crystal  space group  method  remark  result
rhombohedral GaAsO$_3$  R$\bar{3}$  ML-r2SCAN+rVV10  -  static dielectric constant 7.8
FrNaCdS2  P1  ML-HSE06  -  estimated band gap 2.80 eV
orthorhombic ScSi(111)/cubic ZnSe(100) stack  -  ML-r2SCAN+rVV10 with HSE06 band edges  this method failed a lab check  electron barrier 1.09 eV
Im-3m Na(100) on P-3m1 Ce2N2Se(01-11)  -  ML-r2SCAN+rVV10 with HSE06 band edges  this method failed a lab check  electron barrier 0.50 eV